Machine-learning estimates for materials that may not exist (not simulated directly):

a-Si0.66Mg0.29Hf0.05Ox by ML-r²SCAN+rVV10 (remark: a learned potential made the glass) → ρ 2.89 g/cm3
BaIr2Zn [No. 51] by ML-r2SCAN → plasma energy 3.26 eV
YZrFe10Pt4C [P4/mmm] by ML-r2SCAN → plasma energy 3.07 eV
CaSrP2S7 [No. 74], interstitial S by ML-HSE06 (remark: further charges may be stable) → ε(0/−) − E_v 2.17 eV